Estimates for ideal, clean interfaces

Q: What does estimated r2SCAN+rVV10 give for a Pt(100) [Fm-3m]/Ca(110) [Fm-3m] junction?
A: The work of separation is 3.96 J/m².

Q: What does estimated r2SCAN+rVV10 give for a PdTe<sub>2</sub>(0001) [P-3m1]/KYS<sub>2</sub>(0001) [R-3m] junction (remark: this method failed a lab check: work of separation)?
A: The work of separation is 0.32 J/m².

Q: What does estimated r2SCAN+rVV10 give for a ScPt<sub>3</sub>(110) [Pm-3m]/CrN(100) [Fm-3m] junction (remark: this method failed a lab check: work of separation)?
A: The work of separation is 2.84 J/m².

Q: What does estimated r2SCAN+rVV10 give for an AlB<sub>2</sub>(10-12) [P6/mmm]/Mg<sub>3</sub>Sb<sub>2</sub>(10-11) [P-3m1] junction (remark: this method failed a lab check: work of separation)?
A: The work of separation is 0.89 J/m².

Q: What does estimated r2SCAN+rVV10 give for Cmcm ZrSi2(010) on C2/c Cu6Sn5(001)?
A: The work of separation is 2.56 J/m².

Task: estimate the estimated r2SCAN+rVV10 result for a PdCoO<sub>2</sub>(01-12) [R-3m]/TaN(10-11) [P-6m2] junction.
Answer: work of separation 3.93 J/m²

Task: estimate the estimated r2SCAN+rVV10 result for a PtSi(101) [Pnma]/Ru(0001) [P6<sub>3</sub>/mmc] junction.
Answer: work of separation 3.74 J/m²

Q: What does estimated r2SCAN+rVV10 give for a SrTl(110) [Pm-3m]/Gd<sub>2</sub>BiO<sub>2</sub>(103) [I4/mmm] junction?
A: The work of separation is 1.23 J/m².